Surrogate-model predictions

Cmcm Pd3Te2(010) on Pm-3m FeCo(110)
functional: surrogate r²SCAN+rVV10
work of separation W_sep: 2.77 J m-2

P63/mmc TaS2(0001) on P63mc CdBr2(0001)
functional: surrogate r²SCAN+rVV10
remark: this method failed a lab check: work of separation
work of separation W_sep: 0.21 J m-2

NbP(001)/Hf2Ge(101)
functional: surrogate r²SCAN+rVV10
work of separation W_sep: 4.05 J m-2

trigonal GeO2(10-10)/K3P(0001)
functional: surrogate r²SCAN+rVV10
work of separation W_sep: 1.54 J m-2

monoclinic MoO2(10-1)/AgScSe2(10-12)
functional: surrogate r²SCAN+rVV10
remark: this method failed a lab check: work of separation
work of separation W_sep: 1.03 J m-2

Pd2B(101)/V2AlC(0001)
functional: surrogate r²SCAN+rVV10
work of separation W_sep: 4.74 J m-2

TiH2(101)/Cu3Ge(100)
functional: surrogate r²SCAN+rVV10
work of separation W_sep: 1.95 J m-2

ThTe(110)/GdScO3(100)
functional: surrogate r²SCAN+rVV10
remark: this method failed a lab check: work of separation
work of separation W_sep: 1.88 J m-2

FeRh(100)/ZrSi2(010)
functional: surrogate r²SCAN+rVV10
work of separation W_sep: 4.31 J m-2

TmTl(111)/PrN(100)
functional: surrogate r²SCAN+rVV10
remark: this method failed a lab check: work of separation
work of separation W_sep: 1.38 J m-2

Pm-3m Ti3AlN(100) on I4/m Hf5Te4(110)
functional: surrogate r²SCAN+rVV10
work of separation W_sep: 1.57 J m-2

HfH2(101)/Cs2S3(110)
functional: surrogate r²SCAN+rVV10
remark: this method failed a lab check: work of separation
work of separation W_sep: 0.37 J m-2

CoSi(110)/Ni3Se2(01-12)
functional: surrogate r²SCAN+rVV10
work of separation W_sep: 2.44 J m-2

SmRh(100)/Ti5Si4(001)
functional: surrogate r²SCAN+rVV10
work of separation W_sep: 4.58 J m-2

Bi12GeO20(100)/MgTe2(100)
functional: surrogate r²SCAN+rVV10
work of separation W_sep: 0.7 J m-2

V3Sb(111)/NbSe2(0001)
functional: surrogate r²SCAN+rVV10
work of separation W_sep: 2.33 J m-2

TaO2(101)/Al(111)
functional: surrogate r²SCAN+rVV10
work of separation W_sep: 1.95 J m-2

P63/mmc Ta4AlC3(0001) on Pmn21 Te2SO7(110)
functional: surrogate r²SCAN+rVV10
remark: this method failed a lab check: work of separation
work of separation W_sep: 2.69 J m-2

P6/mmm CoSn(0001) on I4/mcm Zr2Ni(110)
functional: surrogate r²SCAN+rVV10
work of separation W_sep: 4.72 J m-2

Na2S(110)/GaSe(0001) (P6_3/mmc)
functional: surrogate r²SCAN+rVV10
work of separation W_sep: 0.26 J m-2

Fd-3m YIr2(110) on Fd-3m La2Zr2O7(110)
functional: surrogate r²SCAN+rVV10
remark: this method failed a lab check: work of separation
work of separation W_sep: 1.24 J m-2

cubic CdSe(100)/MgO(100)
functional: surrogate r²SCAN+rVV10
work of separation W_sep: 0.6 J m-2

UO3(110)/Tl2PtCl6(110)
functional: surrogate r²SCAN+rVV10
work of separation W_sep: 0.27 J m-2

Ir3Si(001)/Ni2Ge(001)
functional: surrogate r²SCAN+rVV10
work of separation W_sep: 4.57 J m-2